| formula | symmetry | theory | remark | result |
|---|---|---|---|---|
| I41/amd Sn(110) on Fm-3m Al(100) | - | ML-r2SCAN+rVV10 | this method failed a lab check | W$_{sep}$ 1.37 J m-2 |
| monoclinic Li$_{2}$Ta$_{5}$Ru$_{3}$Pd$_{3}$Al$_{2}$Sn$_{3}$ | C2, no. 5 | ML-r2SCAN | - | shear modulus 73 GPa |